{"formula": "Al6 Cr3 O2 V2", "sg": "No. 139", "xc": "ML-r²SCAN+rVV10", "predicted VBM–CBM gap [eV]": 0.00}
{"formula": "Mg2P2O7", "sg": "P21/c", "xc": "ML-DFT (r2SCAN)", "predicted VBM–CBM gap [eV]": 6.37}